Machine-learning estimates, not calculations

Formula	Space group	System	Functional	Remark	Thermodynamic charge transition level (+3/+2) from the valence band [eV]
MgO	Fm-3m	Be_i-Co_i pair	ML-estimated HSE06	shallow levels aren't counted	4.39